Estimates from a network trained on simulations for real and hypothetical materials (not calculations)

crystal	symmetry	case	functional	result
SrTe2F10	C2/c	neutral F vacancy, F-rich	ML-r2SCAN+rVV10	formation energy E_f 4.20 eV
Ir(100)–monolayer α-In2Se3 (tetrahedral In down) interface	-	-	ML-r2SCAN+rVV10	unrelaxed separation energy per unit area 2.89 J m-2